Machine-learning estimates, not calculations

ML-predicted r2SCAN+rVV10 gives a hexagonal InN(10-10)/rock-salt HoN(100) junction an ideal work of separation (W_sep) of 1.5 J m⁻².

ML-predicted r2SCAN+rVV10 predicts that Ru(0001) deposited on ScPO4(100) (remark: this method failed a lab check: a work of adhesion's change between two substrates) has a separation work of 0.8 J m⁻².

ML-predicted r2SCAN+rVV10 gives a hexagonal LaZn5(0001)/cubic HfRu(100) junction an ideal work of separation (W_sep) of 3.7 J m⁻².

ML-predicted r2SCAN+rVV10 predicts that a cubic ZrB12(100)/hexagonal Ti5Si3(10-10) junction has an ideal work of separation (W_sep) of 4.6 J m⁻².

ML-predicted r2SCAN+rVV10 gives Im-3m Ta(100) on Fm-3m NiSi2(111) an ideal work of separation (W_sep) of 4.2 J m⁻².

ML-predicted r2SCAN+rVV10 predicts that Re(0001) on Al-ended AlB2(0001) (aluminium diboride structure) (remark: this method has passed no lab check, and failed one on pairs that react) has a separation work of 4.1 J m⁻².

ML-predicted r2SCAN+rVV10 predicts that a tetragonal Sn(110)/tetragonal RbN3(112) junction (remark: this method failed a lab check: work of separation) has an ideal work of separation (W_sep) of 0.2 J m⁻².

ML-predicted r2SCAN+rVV10 gives a SiC(100) [F-43m]/rock-salt NaI(100) junction an ideal work of separation (W_sep) of 1 J m⁻².

ML-predicted r2SCAN+rVV10 gives a tetragonal CuAl2(110)/cubic GaSb(111)A junction (remark: this method failed a lab check: work of separation) an ideal work of separation (W_sep) of 1.6 J m⁻².

ML-predicted r2SCAN+rVV10 predicts that Cmcm CaAg(010) on P63/mmc Ti(10-11) has an ideal work of separation (W_sep) of 2 J m⁻².

ML-predicted r2SCAN+rVV10 gives a rhombohedral Ni3Se2(10-11)/bcc Na(111) junction an ideal work of separation (W_sep) of 1.1 J m⁻².

ML-predicted r2SCAN+rVV10 predicts that a bcc Cr(100)/orthorhombic In4Se3(010) junction (remark: this method failed a lab check: work of separation) has an ideal work of separation (W_sep) of 1.2 J m⁻².

ML-predicted r2SCAN+rVV10 gives a cubic LaMg2(110)/fcc Rh(110) junction an ideal work of separation (W_sep) of 4.2 J m⁻².

ML-predicted r2SCAN+rVV10 gives a cubic InAs(110)/α-Ge3N4(10-10) junction an ideal work of separation (W_sep) of 1.5 J m⁻².

ML-predicted r2SCAN+rVV10 predicts that a tetragonal AlGaAs2(112) [zincblende (110)]/orthorhombic LaScO3(001) junction has an ideal work of separation (W_sep) of 1.7 J m⁻².

ML-predicted r2SCAN+rVV10 gives a tetragonal Ta3B2(111)/hexagonal BeO(10-10) junction (remark: this method failed a lab check: work of separation) an ideal work of separation (W_sep) of 2.3 J m⁻².

ML-predicted r2SCAN+rVV10 gives an orthorhombic ScGe2(010)/orthorhombic GeSe(100) junction (remark: this method failed a lab check: work of separation) an ideal work of separation (W_sep) of 1.5 J m⁻².

ML-predicted r2SCAN+rVV10 predicts that a β-BeO2H2(001)/rhombohedral RbNdSe2(10-14) junction has an ideal work of separation (W_sep) of 0.7 J m⁻².

ML-predicted r2SCAN+rVV10 gives a hexagonal Cd(0001)/tetragonal Ga2AsP(001) [zincblende (100)] junction (remark: this method failed a lab check: work of separation) an ideal work of separation (W_sep) of 1.1 J m⁻².

ML-predicted r2SCAN+rVV10 gives a tetragonal Sn(100)/L12 CuAu3(110) junction an ideal work of separation (W_sep) of 1.9 J m⁻².

ML-predicted r2SCAN+rVV10 predicts that P63/mmc NiAs(10-10) on R-3m KPrO2(10-14) (remark: this method failed a lab check: work of separation) has an ideal work of separation (W_sep) of 0.7 J m⁻².

ML-predicted r2SCAN+rVV10 predicts that a hexagonal LaCu2(10-11)/rock-salt ThP(100) junction has an ideal work of separation (W_sep) of 1.6 J m⁻².

ML-predicted r2SCAN+rVV10 gives Pa-3 PdAs2(110) on I4/m Nb5Te4(100) an ideal work of separation (W_sep) of 0.7 J m⁻².

ML-predicted r2SCAN+rVV10 predicts that a fcc Co(111)/orthorhombic Ru2Si(001) junction has an ideal work of separation (W_sep) of 4 J m⁻².

ML-predicted r2SCAN+rVV10 predicts that a cubic TbHg(100)/zinc-blende ZnTe(110) junction (remark: this method failed a lab check: work of separation) has an ideal work of separation (W_sep) of 1.9 J m⁻².

ML-predicted r2SCAN+rVV10 gives R-3 Mo3Te4(10-11) on P-6m2 WC(10-10) an ideal work of separation (W_sep) of 1.1 J m⁻².

ML-predicted r2SCAN+rVV10 predicts that an orthorhombic SrRuO3(010)/tetragonal ZrAl3(001) junction has an ideal work of separation (W_sep) of 4.8 J m⁻².

ML-predicted r2SCAN+rVV10 gives Pm-3m ZrIr3(100) on Pnma Ru4Si3(001) an ideal work of separation (W_sep) of 4.6 J m⁻².

ML-predicted r2SCAN+rVV10 predicts that I4/mmm SnF4(001) on P21/c Ag2SiS3(001) has an ideal work of separation (W_sep) of 0.2 J m⁻².

ML-predicted r2SCAN+rVV10 gives a monoclinic Pt3Si(10-1)/bcc W(110) junction an ideal work of separation (W_sep) of 4.6 J m⁻².

ML-predicted r2SCAN+rVV10 gives Zn(0001) deposited on SnO2(100) (remark: this method failed a lab check: a work of adhesion's change between two substrates) a separation work of 0.9 J m⁻².

ML-predicted r2SCAN+rVV10 gives a trigonal MgO2H2(0001)/orthorhombic SiS2(100) junction an ideal work of separation (W_sep) of 0.1 J m⁻².